ML-r2SCAN+rVV10 gives the Ni₂TaSe₂S (11-2) surface [P2₁/m] a surface energy σ of 0.4 J m-2.

ML-r²SCAN gives the Ni₇MgTl₂₄Br₄₀ (112) surface [I-4m2] a surface energy σ of 0.1 J m-2.

ML-r2SCAN+rVV10 predicts that the Al₁₄Sr₁₂O₃₃ (001) surface [P1] has a surface energy σ of 1.3 J m-2.

ML-GGA-PBEsol predicts that the CuSc (311) surface [Pm-3m] has a surface energy σ of 1.6 J m-2.

ML-r²SCAN predicts that the (110) surface of Th3Ni4Sb4 [I-42m] has a surface energy σ of 1.2 J m-2.

ML-r²SCAN gives the (311) surface of W3Co2Be [Fd-3m] a surface energy σ of 3.3 J m-2.

ML-r2SCAN+rVV10 predicts that the RuCa₂H₆ (331) surface [Fm-3m] has a surface energy σ of 1.0 J m-2.

ML-r2SCAN+rVV10 predicts that the Au₂Ba₅ (010) surface [C2/c] has a surface energy σ of 0.4 J m-2.